Estimated by a model fitted to DFT

| Crystal | Theory | Remark | Result |
|---|---|---|---|
| Fe$_{2}$B(001) (I4/mcm) deposited on Pd(111) (Fm$\bar{3}$m) | estimated r²SCAN+rVV10 | - | separation work 4.53 J/m² |
| P42/n Nb3Si(100) on Fm-3m LuS(100) | estimated r²SCAN+rVV10 | - | separation work 2.43 J/m² |
| I4/mcm Fe2B(001) on P63/mmc Li3P(0001) | estimated r²SCAN+rVV10 | this method failed a lab check: work of separation | separation work 1.7 J/m² |
| ThTe(110) (Pm$\bar{3}$m) deposited on TiPtSn(110) (F$\bar{4}$3m) | estimated r²SCAN+rVV10 | this method failed a lab check: work of separation | separation work 2.01 J/m² |
| HfB$_{2}$(0001) (P6/mmm) deposited on ZnCN$_{2}$(110) (I$\bar{4}$2d) | estimated r²SCAN+rVV10 | this method failed a lab check: work of separation | separation work 2.15 J/m² |
| C2/m Ni3Sn4(20-1) on I4/mmm Mn2Au(001) | estimated r²SCAN+rVV10 | - | separation work 2.78 J/m² |
| Fd-3m YNi2(100) on Im-3m Na(110) | estimated r²SCAN+rVV10 | - | separation work 1.2 J/m² |
| R-3m KHoS2(0001) on P4/nmm LaSF(001) | estimated r²SCAN+rVV10 | - | separation work 0.22 J/m² |
| Ir(001)/scheelite-type CaWO$_{4}$(112) | estimated r²SCAN+rVV10 | this method failed a lab check: a work of adhesion's change between two substrates | ideal work of separation (W$_{sep}$) 0.99 J/m² |
| ZrMo$_{2}$(111) (Fd$\bar{3}$m) deposited on Ge$_{2}$As$_{2}$Te$_{5}$(0001) (P$\bar{3}$m1) | estimated r²SCAN+rVV10 | this method failed a lab check: work of separation | separation work 2.79 J/m² |
| YGe(001) (Cmcm) deposited on Cu(100) (Fm$\bar{3}$m) | estimated r²SCAN+rVV10 | - | separation work 2.25 J/m² |
| Lu$_{2}$Ti$_{2}$O$_{7}$(100) (Fd$\bar{3}$m) deposited on Sr$_{3}$SiO(010) (Pnma) | estimated r²SCAN+rVV10 | - | separation work 2.26 J/m² |
| V(110) (Im$\bar{3}$m) deposited on ThCl$_{4}$(101) (I4$_{1}$/amd) | estimated r²SCAN+rVV10 | this method failed a lab check: work of separation | separation work 1.1 J/m² |
| Ti$_{3}$SiC$_{2}$(0001) (P6$_{3}$/mmc) deposited on ZrGe(001) (Pnma) | estimated r²SCAN+rVV10 | - | separation work 3.51 J/m² |
| CuPd(110) on Ti2N(111) (anti-rutile structure) | estimated r²SCAN+rVV10 | this method has passed no lab check, and failed one on pairs that react | ideal work of separation (W$_{sep}$) 3.31 J/m² |
| NiSb(10$\bar{1}$0) (P6$_{3}$/mmc) deposited on CaAg(010) (Cmcm) | estimated r²SCAN+rVV10 | - | separation work 1.83 J/m² |
| Ni$_{3}$B(011) (Pnma) deposited on GeTe(11$\bar{2}$0) (R3m) | estimated r²SCAN+rVV10 | this method failed a lab check: work of separation | separation work 2.75 J/m² |
| Bi(01$\bar{1}$2) (R$\bar{3}$m) deposited on SrCaGe(100) (Pnma) | estimated r²SCAN+rVV10 | this method failed a lab check: work of separation | separation work 1.16 J/m² |
| CaCrO$_{4}$(100) (I4$_{1}$/amd) deposited on ThCu$_{2}$P$_{2}$(10$\bar{1}$1) (P$\bar{3}$m1) | estimated r²SCAN+rVV10 | - | separation work 0.84 J/m² |
| Fm-3m LaSe(100) on P6/mmm AlB2(10-12) | estimated r²SCAN+rVV10 | - | separation work 1.99 J/m² |
| Ag(001)/orthorhombic perovskite-type NaTaO$_{3}$(120) | estimated r²SCAN+rVV10 | this method failed a lab check: a work of adhesion's change between two substrates | ideal work of separation (W$_{sep}$) 0.54 J/m² |
| WB(001) (I4$_{1}$/amd) deposited on ZnO(10$\bar{1}$0) (P6$_{3}$mc) | estimated r²SCAN+rVV10 | this method failed a lab check: work of separation | separation work 1.8 J/m² |
| Ar(111) (Fm$\bar{3}$m) deposited on LuNbO$_{4}$(22$\bar{1}$) (C2/c) | estimated r²SCAN+rVV10 | - | separation work 0.17 J/m² |
| Al(111) (Fm$\bar{3}$m) deposited on CaTiO$_{3}$(001) (Pnma) | estimated r²SCAN+rVV10 | this method failed a lab check: work of separation | separation work 1.22 J/m² |